Machine-learning estimates for known or invented materials (not simulated directly).

Compound, Symmetry, Method, Remark, Result
KNO3-III, -, ML-r2SCAN meta-GGA, -, electronic part of the relative permittivity (ε_el) 2.18
RbBa4Na7Cu4P8O32, P-1, ML-r2SCAN meta-GGA, without LO-TO splitting, highest phonon wavenumber at q = 0 (without LO–TO splitting) 1160 1/cm